Estimates from a network trained on simulations for materials that may not exist (not first-principles results):

| crystal | method | remark | effective work function [eV] |
|---|---|---|---|
| Mo3Cu on amorphous Al2O3 with 4.5 O/nm² between them | ML-DFT-r2SCAN | a learned potential made the glass; this method failed a lab check | 4.62 |